{"formula": "Tl dissolved in W at 450 K", "xc": "ML-r2SCAN", "free energy of segregation to grain boundaries [eV]": -1.90}
{"formula": "trigonal Li3GaSb2Te2Se4", "sg": "#164", "case": "(0001) face", "xc": "ML-r2SCAN", "surface energy [J/m²]": 0.09}
{"formula": "triclinic RbY(TeO3)Cl2", "sg": "#2", "xc": "ML-HSE06", "electronic permittivity": 2.81}
{"formula": "cubic LiGeB3", "sg": "#205", "case": "neutral vacancy on the germanium sublattice (V(Ge)), Ge-rich limit", "xc": "ML-r2SCAN", "formation energy [eV]": 3.32}
{"formula": "junction between In0.5625Ga0.4375As0.0625P0.9375 and Zn0.9375Mg0.0625S0.3125Se0.6875, pseudomorphic on Zn0.625Cd0.375Te(001)", "xc": "ML-HSE06+SOC", "remark": "this method failed a lab check", "hole barrier from the first layer into the second [eV]": 0.51}
{"formula": "hexagonal Ti3GaSn2", "sg": "#191", "case": "(0001) face", "xc": "ML-r2SCAN", "adsorption energy of H2O by r2SCAN [eV]": -0.99}
{"formula": "sillenite Bi12BO20", "xc": "ML-r2SCAN", "predicted band gap [eV]": 0.00}
{"formula": "trigonal Ge2CuMgO2Se2", "sg": "#156", "case": "V(Cu) migration, path: the easiest", "xc": "ML-r2SCAN on a learned potential's paths", "migration barrier [eV]": 0.50}
{"formula": "melt-quenched amorphous (TiO2)0.639(La2O3)0.205(SiO2)0.157", "xc": "ML-r2SCAN with HSE06's shift", "remark": "a learned potential made the glass; this method failed a lab check", "predicted Tauc gap [eV]": 4.40}
{"formula": "cubic HgIr2S4", "sg": "#227", "case": "iridium self-interstitial (Ir(i))", "xc": "ML-DD-RSH-CAM", "remark": "further charges may be stable", "transition level above valence band (+1/0) [eV]": 0.88}
{"formula": "orthorhombic BaZnOS(010)/trigonal Li2CeP2(0001)", "xc": "ML-r2SCAN+rVV10", "remark": "this method failed a lab check", "work of separation [J/m²]": 0.48}
{"formula": "rhombohedral La6NO12", "sg": "#148", "case": "neutral vacancy on the oxygen sublattice (V(O)), O-rich limit", "xc": "ML-r2SCAN", "formation energy [eV]": -0.61}